Properties predicted by machine learning for materials that may not exist (not simulated directly).

[ML-r²SCAN] ZrTa2V2Fe12Mo (space group C2): bare plasma frequency ωpl = 2.5 eV
[ML-r²SCAN+rVV10] Ge2Sb6Pt4Se7S14 (space group C2), at 300 K: isotopically pure κph = 1.9 W/m·K
[ML-HSE06] Sr2Zr3O8 (space group C2/m), Nb on Zr's site (remark: further charges may be stable): acceptor ionization energy (0/-1) = 4.8 eV
[ML-HSE06] Ba5As2O2 (space group Ima2): predicted VBM–CBM gap = 1.7 eV
[ML-PBEsol] Ta18Ti2Nb4O15 (space group P-42m, #111), (111) slab: E_vac − EF = 3.9 eV
[ML-HSE06] Cs3KMg2Sn2 (space group Pm, #6): predicted VBM–CBM gap = 0.5 eV
[ML-r²SCAN] BaAl2O4 (space group P2_12_12_1, #19): B0 = 86 GPa
[ML-r²SCAN] PbW2O8 (space group P2/c, #13), (011) slab: ionization potential (IP) = 8.6 eV
[ML-r²SCAN] NiB (space group P-3m1, #164), (01-11) slab: γ_surf = 1.8 J/m2
[ML-r²SCAN] Mg4Ag3Ge (space group R-3m, #166): predicted VBM–CBM gap = 0.0 eV
[ML-r²SCAN] LiSbO2F2 (space group P21/c) (remark: without LO-TO splitting): highest-frequency Γ mode without LO–TO splitting = 806 cm⁻¹
[ML-r²SCAN+rVV10] ZrSiTe contact to WSSe monolayer (S side down): unrelaxed work of adhesion = 0.3 J/m2
[ML-HSE06] LiLa2CrOF11 (space group Pmn21): predicted VBM–CBM gap = 3.4 eV
[ML-r²SCAN+rVV10] amorphous Si55B24Al21 oxide (remark: a learned potential made the glass): material density = 2.2 g/cm3
[ML-r²SCAN] Ba4Ni5PRh5N (space group P3m1, #156): B0 = 93 GPa
[ML-r²SCAN] a-SiO2/a-HfO2 (oxide layer: 75% Mg + 25% Ho) (remark: a learned potential made the glass; this method failed a lab check; the HfO2 is largely crystalline): Vt shift = -0.34 V
[ML-r²SCAN] amorphous As29Ge17Sb40Te14 (remark: a learned potential made the glass): static relative permittivity = 33
[ML-r²SCAN+rVV10] C24H20I8N2 (space group P-1): electron effective mass = 3 m0
[ML-r²SCAN] amorphous 45.2SrO–41.8SiO2–13La2O3 (mol%) (remark: a learned potential made the glass): predicted bandgap energy with band tails included = 4.2 eV
[ML-r²SCAN] Yb6Hf3Sn2Pt (space group P-62m): B0 = 60 GPa
[ML-r²SCAN+U] kotoite-type Cd3(BO3)2 (remark: without LO-TO splitting): highest-frequency Γ mode without LO–TO splitting = 1284 cm⁻¹
[ML-r²SCAN] Ge3PdO8 (space group I422, #97): average linear thermal expansion coefficient at 300 K = 5 10⁻⁶/K
[ML-HSE06] CdZn2Se2S (space group Cmc2_1, #36): predicted VBM–CBM gap = 2.4 eV
[ML-r²SCAN+U] Ca4Mn2SbWO12 (space group P2_1, #4) (remark: without LO-TO splitting): highest-frequency Γ mode without LO–TO splitting = 783 cm⁻¹